Estimates, from a fitted model

Columns: ML-estimated band gap [eV]; ML-estimated maximum zone-centre phonon frequency [cm⁻¹]; ML-estimated Debye temperature θ_D [K]; ML-estimated melting point [K]; ML-estimated total thermal conductivity [W/(m K)]
PbTi0.75Hf0.25O3, 3.8 790 297 1406 1.59
Sc2MnCdSe5, 1.5 260 226 1508 1.81
Li2H6PtO6 (space group P-3), 3.0 2300 425 767 2.11
K2Bi3CuSe6, 0.68 190 173 963 0.54
Li3Hg2SeN4, 1.7 940 277 931 2.69
KGaTe2, 1.6 230 164 1040 1.27
SnHg3Sb2Se8, 1.3 240 153 815 0.379
In2Cr3O12, 2.3 1000 301 1034 4.36